Sr2O(O2) (No. 141) by ML-r²SCAN -> predicted band gap 3.17 eV
K2Na2InAg2RhF12 (R3) by ML-r²SCAN -> mean electron mass 1.18 electron masses